Estimates for ideal, clean interfaces

Compound  Functional  Remark  Work of separation W_sep [J/m²]
SrNb4O6(001)/hexagonal Co(0001) stack  surrogate r2SCAN+rVV10  -  1.63
Fm-3m LaH2(110) on C2/m Ta2Te3(20-1)  surrogate r2SCAN+rVV10  -  1.09
hexagonal CdS(10-10)/AlAs(111)B stack  surrogate r2SCAN+rVV10  -  1.44
Sn(100) on a ZnTiO3(10−14) substrate  surrogate r2SCAN+rVV10  this method failed a lab check: a work of adhesion's change between two substrates  0.53
HfB2(10-11)/Pt(110) stack  surrogate r2SCAN+rVV10  -  4.91
Nb2C(201)/ScAlN2(100) [wurtzite (11-20)] stack  surrogate r2SCAN+rVV10  this method failed a lab check: work of separation  2.31
VB(111)/RuIn3(101) stack  surrogate r2SCAN+rVV10  this method failed a lab check: work of separation  2.77
NaBr(110)/SrBiO3(011) stack  surrogate r2SCAN+rVV10  -  0.55
Pb(001) on Sr2TiO4(001) (K2NiF4 structure)  surrogate r2SCAN+rVV10  this method failed a lab check: a work of adhesion's change between two substrates  0.45
P6/mmm MgB2(10-10) on Fm-3m Pt(111)  surrogate r2SCAN+rVV10  -  4.71
F-43m InAs(110) on P3m1 CuScS2(11-20)  surrogate r2SCAN+rVV10  -  0.55
Bi2S3(100)/MoO3(100) stack  surrogate r2SCAN+rVV10  -  0.24
ZrRh3(100)/NbAs(001) stack  surrogate r2SCAN+rVV10  -  5.03
TiSb2(101)/LaCu2(10-11) stack  surrogate r2SCAN+rVV10  -  2
Fm-3m Ag(100) on C2/c BeP2(110)  surrogate r2SCAN+rVV10  this method failed a lab check: work of separation  1.11
InN(10-10)/orthorhombic SrZrO3(010) stack  surrogate r2SCAN+rVV10  -  1.3
P63/mcm Zr5Al3C(10-10) on Pa-3 RuS2(100)  surrogate r2SCAN+rVV10  this method failed a lab check: work of separation  2.97
CuZn(110) on a TaC(001) substrate  surrogate r2SCAN+rVV10  this method has passed no lab check, and failed one on pairs that react  2.03
Hf(0001) on a Bi2O3(010) substrate  surrogate r2SCAN+rVV10  this method failed a lab check: a work of adhesion's change between two substrates  2.77
NbC(100)/TaB(010) stack  surrogate r2SCAN+rVV10  -  6.18
Ge(100)/ZnGa2Se4(001) stack  surrogate r2SCAN+rVV10  -  1.55
Cu3Au(111) on a MoN(0001) substrate  surrogate r2SCAN+rVV10  this method has passed no lab check, and failed one on pairs that react  2.25
P4/mbm RbAlF4(111) on Cmc21 K2S3(010)  surrogate r2SCAN+rVV10  -  0.68
TiB2(10-11)/CdSnAs2(101) stack  surrogate r2SCAN+rVV10  this method failed a lab check: work of separation  1.26
C2/m Zn2V2O7(021) on F-43m CuCl(110)  surrogate r2SCAN+rVV10  -  0.5
Mo3Ga(100)/PtSe2(0001) stack  surrogate r2SCAN+rVV10  -  2.02
Cmcm SrSn(010) on P63/mmc MoSe2(0001)  surrogate r2SCAN+rVV10  this method failed a lab check: work of separation  0.72
R-3m MoB2(01-12) on Fm-3m LiH(100)  surrogate r2SCAN+rVV10  this method failed a lab check: work of separation  1.76
P63/mmc Be(0001) on I4/mcm W2B(211)  surrogate r2SCAN+rVV10  -  4.26
LaCuO3(11-20)/CoPt(001) stack  surrogate r2SCAN+rVV10  -  3.29
Ir(111) on a HfSi2(111) substrate  surrogate r2SCAN+rVV10  this method has passed no lab check, and failed one on pairs that react  4.54
Hf(0001) on an Al2SiO5(001) substrate  surrogate r2SCAN+rVV10  this method failed a lab check: a work of adhesion's change between two substrates  2.04